MoSe$_{3}$ (No. 3) was studied in ML-r2SCAN and r2SCAN+rVV10, where its static permittivity equals 11.5.
Within ML-r2SCAN meta-GGA, YSiBO$_{5}$ (No. 152) is found to have a static permittivity of 10.7.